# Output of a DFT surrogate for materials that may not exist (not first-principles results)

Calculations on the Cu(111)/WB(110) interface with ML-r2SCAN+rVV10 (remark: this method failed a lab check) yield an ideal work of separation of 3.38 J/m^2.

With ML-r2SCAN+rVV10, we obtain for the Pt(111)/Zr-terminated Zr2SnC(0001) interface (remark: this method failed a lab check) an ideal work of separation of 5.87 J/m^2.

Calculations on RuAl(110) on Sr-ended SrHfO3(010) (orthorhombic perovskite structure) with ML-r2SCAN+rVV10 (remark: this method failed a lab check) yield an ideal work of separation of 1.03 J/m^2.

Calculations on the TiAl(101)/CoSi(110) interface with ML-r2SCAN+rVV10 (remark: this method failed a lab check) yield an ideal work of separation of 3.43 J/m^2.

With ML-r2SCAN+rVV10, we obtain for the Os(0001)/MgAl2O4(001) interface (remark: this method failed a lab check) an ideal work of separation of 0.87 J/m^2.

Calculations on Pt(111) on LaInO3(001) (orthorhombic perovskite structure) with ML-r2SCAN+rVV10 (remark: this method failed a lab check) yield an ideal work of separation of 1.74 J/m^2.

With ML-r2SCAN+rVV10, we obtain for the Cu(001)/Na2O(111) interface (remark: this method failed a lab check) an ideal work of separation of 0.54 J/m^2.

Calculations on the Ga(010)/Ti-terminated Ti2AlN(0001) interface with ML-r2SCAN+rVV10 (remark: this method failed a lab check) yield an ideal work of separation of 3.78 J/m^2.

Calculations on TiN(001) on GaPO4(01−12) (berlinite structure) with ML-r2SCAN+rVV10 (remark: this method failed a lab check) yield an ideal work of separation of 1.22 J/m^2.

Calculations on the Y(0001)/Si-terminated W5Si3(110) interface with ML-r2SCAN+rVV10 (remark: this method failed a lab check) yield an ideal work of separation of 3.26 J/m^2.

With ML-r2SCAN+rVV10, we obtain for the Cu(111)/B-terminated AlB2(10−14) interface (remark: this method failed a lab check) an ideal work of separation of 2.90 J/m^2.

Calculations on the Cr(110)/Si-terminated W5Si3(110) interface with ML-r2SCAN+rVV10 (remark: this method failed a lab check) yield an ideal work of separation of 3.98 J/m^2.